README: all listed values are machine-learned estimates of what the stated method would give and should not be cited as calculations or measurements. Some random noise has been added.

What does estimated r2SCAN give for the segregation energy (best interface site versus semiconductor bulk, negative values favour pile-up) of a single Ru interstitial at the plane of contact between YGe and Si(110) (remark: an idealized interface)? -3.1 eV.
Property: pair binding strength (energy by which the neutral pair lies below its separate neutral constituents); system: the S_Ge substitutional defect directly beside a single N interstitial in SiGe, ordered as zinc blende (the real alloy is random); estimated HSE06 value: 2.3 eV.
Checked the estimated HSE06 binding energy (cost of moving the two defects far apart, all species neutral) for the first-neighbour pair formed by Mg at a site normally held by Si and As substituting for Ge in SiGe, ordered as zinc blende (the real alloy is random) and got about 1.96 eV.
For a layer of Pd(111) on a substrate of rock salt-type NbN(001) with 4.1 N atoms per square nanometre sandwiched between them (remark: this method has passed no lab check, and failed one on pairs that react), the estimated r2SCAN+rVV10 relaxed work of separation (cost per unit area of detaching the film, with the impurity on the more favourable face) is 2.58 J/m².
The short answer is that the estimated HSE06 pair binding energy (neutral charge states, negative if unbound) for the nearest-neighbour configuration of the Sc_i defect and P on the O sublattice in ZrO2 is about 3.5 eV.
For the relaxed work of separation (cost per unit area of detaching the film, with the impurity on the more favourable face) for Bi(0001)/WO3(001) (monoclinic tungsten trioxide structure) with 6.5e14 O atoms per square centimetre between film and substrate (remark: this method failed a lab check: a work of adhesion's change between two substrates), the estimated r2SCAN+rVV10 value is 0.32 J/m2.
Our estimated r2SCAN estimate of the segregation energy (energy change on moving the dopant from inside the semiconductor to its most stable interface site) for the W_i defect at the interface between Ni2Ge (Co2Si type) and Si(110) (remark: an idealized interface) is about -2.4 eV.
